Surrogate-model predictions

Calculations on the first-neighbour pair formed by substitutional C on the Sn site and one C atom in place of a host Sn atom in rutile SnO2 (P42/mnm) with ML-predicted HSE06 (remark: shallow levels aren't counted) yield a location of ε(+3/+2) above the valence band edge of 0.09 eV.
Calculations on C occupying one In site in the first coordination shell of Sn on the In sublattice in cubic In2O3 with ML-predicted HSE06 yield a pair binding energy (C_In(+2) + Sn_In(+1) → C_In–Sn_In(+3)) of -0.26 eV.
With ML-HSE06, we obtain for a nearest-neighbor pair of interstitial Ga and Sn at a Ga site in β-Ga2O3 (C2/m) a binding energy (positive if they attract) (Fermi level at mid-gap) of -1.18 eV.
Calculations on Ni at an interstitial site paired with an interstitial N atom at nearest-neighbour distance in ZB InP with ML-HSE06 (remark: shallow levels aren't counted) yield a location of ε(+1/0) above the valence band edge of 0.63 eV.
Calculations on the Pd_Si-C_i pair in 4H-SiC (P63mc) with ML-predicted HSE06 yield a binding energy with the Fermi level at mid-gap of 2.45 eV.
With surrogate HSE06, we obtain for Mg on Al's site next to Ni on Al's site in alpha-Al2O3 (R-3c) a binding energy at E_F = mid-gap of -0.39 eV.
Calculations on In on Y's site next to Na on Y's site in cubic Y2O3 with ML-HSE06 (remark: shallow levels aren't counted) yield a thermodynamic 0/-1 level above the valence band of 1.1 eV.
With ML-predicted HSE06, we obtain for interstitially diffusing W carrying total charge +2 in zinc-blende GaP a diffusion barrier of 1.52 eV.